crystal; symmetry; case; theory; adsorption energy of CO by BEEF-vdW [eV]
orthorhombic Ho4Se; Pbcm; (211) facet; ML-BEEF-vdW, on RPBE's structures; -3.08